{"formula": "Pmmn Cu3Sn(100) on Fm-3m K2Te(111), fit 2", "xc": "ML-r²SCAN+rVV10 with HSE06 band edges", "remark": "this method failed a lab check", "electron barrier [eV]": 1.32}
{"formula": "fcc aluminum(100) contact to orthorhombic Cd2GeAs4(001)", "xc": "ML-r²SCAN+rVV10 with HSE06 band edges", "remark": "this method failed a lab check", "electron barrier [eV]": 0.59}
{"formula": "orthorhombic Pd2B(110) contact to half-Heusler yttrium platinum antimonide (110)", "xc": "ML-r²SCAN+rVV10 with HSE06 band edges", "remark": "this method failed a lab check", "electron barrier [eV]": 0.77}
{"formula": "bcc tantalum(110) contact to orthorhombic magnesium germanium nitride (100)", "xc": "ML-r²SCAN+rVV10 with HSE06 band edges", "remark": "this method failed a lab check", "electron barrier [eV]": 1.41}
{"formula": "Fm-3m ZrN(100) on P4mm BaTiO3(110)", "xc": "ML-r²SCAN+rVV10 with HSE06 band edges", "remark": "this method failed a lab check", "electron barrier [eV]": 0.04}
{"formula": "L12 ScRh3(100) contact to rhombohedral SrNiF6(11-20)", "xc": "ML-r²SCAN+rVV10 with HSE06 band edges", "remark": "this method failed a lab check", "electron barrier [eV]": 0.39}
{"formula": "hexagonal beryllium(0001) contact to wurtzite-derived Mg2PN3(100)", "xc": "ML-r²SCAN+rVV10 with HSE06 band edges", "remark": "this method failed a lab check", "electron barrier [eV]": 3.80}
{"formula": "bcc lithium(110) contact to zircon-type zirconium silicate (110)", "xc": "ML-r²SCAN+rVV10 with HSE06 band edges", "remark": "this method failed a lab check", "electron barrier [eV]": 1.11}
{"formula": "WC-type zirconium monotelluride (11-20) contact to orthorhombic Rb2Se3(110)", "xc": "ML-r²SCAN+rVV10 with HSE06 band edges", "remark": "this method failed a lab check", "electron barrier [eV]": 0.64}
{"formula": "cubic titanium nitride (100) contact to monoclinic lanthanum disilicate (001)", "xc": "ML-r²SCAN+rVV10 with HSE06 band edges", "remark": "this method failed a lab check", "electron barrier [eV]": 2.24}
{"formula": "trigonal Sb2Te(0001) contact to rhombohedral Ge4As2Te7(0001)", "xc": "ML-r²SCAN+rVV10 with HSE06 band edges", "remark": "this method failed a lab check", "electron barrier [eV]": 0.08}
{"formula": "Pm-3m LaCd(100) on R-3m NaHoS2(10-14)", "xc": "ML-r²SCAN+rVV10 with HSE06 band edges", "remark": "this method failed a lab check; 4f levels left out", "electron barrier [eV]": 0.24}